formula	space group	system	functional	remark	result
RhSi(001)/Sn(100) interface	-	-	ML-r2SCAN+rVV10	this method failed a lab check	work of separation 1.62 J/m²
orthorhombic GaAl3Sb3As(110) surface	Pmn21, No. 31	-	ML-DFT-r2SCAN	-	surface energy 0.59 J/m²
tetragonal SrMgF4(101) surface	P4/mmm, No. 123	-	ML-r2SCAN+rVV10	-	ionization potential 8.33 eV
1L-SnS/PtTe2 interface	-	-	ML-r2SCAN+rVV10 with HSE06 band edges	this method failed a lab check	electron barrier 1.15 eV
Imma Zn2SnO4(100) [spinel (110)] on P63/mmc MoTe2(0001), fit 2	-	-	ML-r2SCAN+rVV10 with HSE06 band edges	-	valence offset (film less substrate) -1.63 eV
tetragonal Nb2Co2AlBi(103) surface	I-42d, No. 122	-	ML-DFT-r2SCAN	-	ionization potential 4.14 eV
tetragonal Rh8Zn5B4(001) surface	I4/m, No. 87	-	ML-RPBE	-	adsorption energy of N by RPBE 0.30 eV
glassy Ga27Se73	-	-	ML-r2SCAN+rVV10	a learned potential made the glass	Young's modulus 22.5 GPa
hexagonal Ti(10-10)/SiO2(001) [P41212]	-	-	ML-r2SCAN+rVV10 with HSE06 band edges	this method failed a lab check	electron barrier 2.54 eV
ZnSn(PO4)2	P21/m	-	ML-r2SCAN+U and HSE06	-	static dielectric constant 8.0
hexagonal Si2BO4N	P63/m, No. 176	-	ML-DFT-r2SCAN	-	formation energy -2.49 eV per atom
tetragonal NaAlO2	I-42d, No. 122	at 300 K	ML-DFT-r2SCAN	-	isotopically pure lattice thermal conductivity 8.5 W/(m K)
tetragonal Cs2PdI4	P4/mmm, No. 123	-	ML-r2SCAN+rVV10	-	hole mass 2.41 m_e
tetragonal Ni3P(110)/cubic LiH(100)	-	-	ML-r2SCAN+rVV10 with HSE06 band edges	this method failed a lab check	electron barrier 1.28 eV
monoclinic CaCe4N6	C2/m, No. 12	-	ML-DFT-r2SCAN	-	hole mass 1.86 m_e
tetragonal Li4Tl6Zn5Sn5Se20	I-42m, No. 121	-	ML-DFT-HSE06	-	electronic permittivity 7.26
Rb3Co7Ag6F30	P42/mmc	-	ML-r2SCAN+U	-	predicted band gap 0.63 eV
MgCoSn2F12	R-3	-	ML-DFT-r2SCAN	-	hole mass 44 m_e
monoclinic AgAuO3	C2, No. 5	at 300 K	ML-DFT-r2SCAN	-	isotopically pure lattice thermal conductivity 15.3 W/(m K)
rhombohedral Nb2ZnHf3S8	R-3m, No. 166	-	ML-DFT-r2SCAN	-	bulk modulus 89 GPa
LaPd3 on ZnO(10-10)	-	-	ML-r2SCAN with HSE06 band edges	this method failed a lab check	electron barrier -0.31 eV
hexagonal La3HfB8Rh12	P6/mmm, No. 191	-	ML-DFT-r2SCAN	-	resistivity at 300 K 30.4 μΩ cm
trigonal Mn2Ga9GeC	P3, No. 143	-	ML-DFT-r2SCAN	-	bulk modulus 72 GPa
orthorhombic Ag2SeO4	Fddd, No. 70	-	ML-DFT-HSE06	-	electronic permittivity 3.44
NiB/CdTe(001) Schottky junction	-	-	ML-DFT-r2SCAN	-	interface energy 1.05 J/m²
BaZnPF	P4/nmm	(102) surface, from the bulk band edges	ML-DFT-HSE06	-	ionization potential 3.79 eV
trigonal ScInV2O8	P-3m1, No. 164	-	ML-r2SCAN+U	-	hole mass 2.53 m_e
tetragonal Ir2NbGa(110) surface	P4/nmm, No. 129	-	ML-DFT-r2SCAN	-	surface energy 1.88 J/m²
trigonal CaBr2·6H2O	P321, No. 150	-	ML-r2SCAN+rVV10	-	bulk modulus 25.6 GPa
amorphous Si48Fe35Ti17 oxide	-	-	ML-r2SCAN+rVV10	a learned potential made the glass	density 3.17 g/cm³
tetragonal HfTi6Bi2SbPt	I4/mmm, No. 139	-	ML-DFT-r2SCAN	-	plasma frequency 2.26 eV
AgCuHgSiS₄	No. 82	Sm-for-Cu substitution	ML-r2SCAN with HSE06 band edges	further charges may be stable; 4f levels left out	transition level above valence band (+1/0) 1.39 eV